Estimates for ideal, clean interfaces

ML-predicted r2SCAN+rVV10 run on P-1 CaGe2O5(010) on Fm-3m K2Se(111) finished: work of separation = 0.4 J/m²
ML-predicted r2SCAN+rVV10 run on Ag (111) bonded to MoSi-ended Mo3Si (001) (A15 structure) (remark: this method has passed no lab check, and failed one on pairs that react) finished: work of separation = 2.5 J/m²